ML-DFT-r2SCAN gives tetragonal Al2RhPt3Mg4 (P-4m2) a reflectance (633 nm) of 64.7 %.

ML-r2SCAN+rVV10 and r2SCAN predicts that triclinic ZnIn2TeSe3 (P1) has a largest longitudinal g of 53 mV m/N.

ML-r2SCAN+rVV10 shifted to the HSE06 gap predicts that tetragonal In2Te2S (I4_1md) has a refractive index at 589 nm (along c) of 2.74.

ML-r2SCAN shifted to the HSE06 gap gives hexagonal K2HfReO6 (P-6m2) an onset of direct absorption at 1 per μm of 1.11 eV.

ML-DFT-r2SCAN predicts that tetragonal Cu2RhIn (P4/mmm) has a sunlight absorbed by an opaque piece of 39.5 %.

ML-r2SCAN with spin–orbit coupling predicts that orthorhombic Cu3As4S3I3 (Pnma) has a r2SCAN gap with the coupling of 1.35 eV.

ML-DFT-r2SCAN predicts that Ba2SrPt2Si2 (Immm) has a daylight through a 10 nm film of 45.3 %.

ML-r2SCAN+rVV10 gives monoclinic Sr4Sb2O (P2_1/m) an estimated least direct gap slope with log volume of -0.46 eV.

ML-DFT-r2SCAN gives monoclinic Ba2As6O17 (P2_1/c) a hole mass (along c) of 6.9 m_e.

ML-DFT-r2SCAN predicts that ScPtAg11 (P-6m2) has an interband ε2 (1 eV) of 37.9.

ML-DFT-HSE06 predicts that the (010) surface of Sr4InCl3F8 (P-1) (from the bulk band edges) has an electron affinity of 2.24 eV.

ML-DFT-r2SCAN gives monoclinic Gd5Fe2Co3Au10 (Pm) a hydrostatic bulk modulus of 108 GPa.